{"compound": "Zn3Te2Br2", "space_group": "I213, #199", "method": "ML-hybrid DFT (HSE06)", "refractive index": 2.30}